# Estimates from a network trained on simulations for materials that may not exist

According to ML-DFT (r2SCAN), amorphous La89Nb11 oxide (remark: a learned potential made the glass) has a zero-frequency dielectric constant of 26.6.